# Output of a DFT surrogate for real and hypothetical materials (not simulated directly)

Formula & Functional & Remark & n-type Schottky barrier height [eV] \\
\hline
film of tetragonal Ni₃P(110) on zinc-blende AlSb(110) & ML-r²SCAN+rVV10 with HSE06 band edges & this method failed a lab check & 1.0 \\
film of hexagonal PdTe(101̄0) on cubic SiGe(110) & ML-r²SCAN+rVV10 with HSE06 band edges & this method failed a lab check & 0.8 \\
film of fcc Al(100) on tetragonal BaS₃(001) & ML-r²SCAN+rVV10 with HSE06 band edges & this method failed a lab check & 0.9 \\
film of cubic CoSi(110) on orthorhombic NaAlF₄(010) & ML-r²SCAN+rVV10 with HSE06 band edges & this method failed a lab check & 4.1 \\